Predictions of a model fitted to DFT for real and hypothetical materials (not calculations):

With ML-r²SCAN+rVV10, we obtain for a (0 1 0)-oriented surface of SrLi₂GeSe₄ in I222, orthorhombic a valence band maximum below the vacuum level of 6.10 eV.
Calculations on a (1 1 1)-oriented surface of In₂SiSe₅ in P2₁/c, monoclinic with ML-r2SCAN yield a valence band maximum below the vacuum level of 5.97 eV.
With ML-r²SCAN+rVV10, we obtain for a (0 0 1)-oriented surface of Zn₄As₂Se in P4̄m2, tetragonal a valence band maximum below the vacuum level of 4.78 eV.
With ML-r2SCAN, we obtain for a (1 0 0)-oriented surface of AlNO₄ in Cmmm, orthorhombic a valence band maximum below the vacuum level of 7.68 eV.
Calculations on the (112) surface of MgTl4Cd2Sn3Se11 in P-1 with ML-r2SCAN yield a valence band maximum below the vacuum level of 5.55 eV.
Calculations on a (0 1 0)-oriented surface of AuSbO₄ in Cc, monoclinic with ML-r2SCAN yield a valence band maximum below the vacuum level of 7.43 eV.
Calculations on a (1 1 1̄)-oriented surface of Cu₁₆Zn₇SnSi₈S₃₂ in Cm, monoclinic with ML-r2SCAN yield a valence band maximum below the vacuum level of 5.17 eV.
With ML-r2SCAN, we obtain for a (0 1 2̄)-oriented surface of Na₂Po₃O₇ in P1̄, triclinic a valence band maximum below the vacuum level of 5.32 eV.
With ML-r²SCAN+U+rVV10, we obtain for a (1 1 1)-oriented surface of GdBe₂O₄ in C2/c, monoclinic a valence band maximum below the vacuum level of 5.98 eV.
With ML-r2SCAN, we obtain for a (1 0 0)-oriented surface of Pa₂O₅H₂ in Cmmm, orthorhombic a valence band maximum below the vacuum level of 5.92 eV.
Calculations on the (110) surface of Tl2CoSnTe4 in I-42m with ML-r2SCAN yield a valence band maximum below the vacuum level of 4.43 eV.
Calculations on a (112̄0)-oriented surface of TlNi₂GeO₃(AsO₄) in P31c, trigonal with ML-r²SCAN+U+rVV10 yield a valence band maximum below the vacuum level of 6.37 eV.
With ML-r²SCAN+U, we obtain for a (0 0 1)-oriented surface of Sn₂O₂(TeO₃) in P1̄, triclinic a valence band maximum below the vacuum level of 5.50 eV.
Calculations on the (010) surface of Cr2TaO4 in P-1 with ML-r²SCAN+U+rVV10 yield a valence band maximum below the vacuum level of 4.31 eV.
With ML-r2SCAN, we obtain for a (0 1 0)-oriented surface of CuCr₂O₅ in C2/c, monoclinic a valence band maximum below the vacuum level of 5.96 eV.
With ML-r²SCAN+rVV10, we obtain for a (1 0 0)-oriented surface of Ca₄Ce₇YSe₁₆ in P4̄3m, cubic a valence band maximum below the vacuum level of 3.73 eV.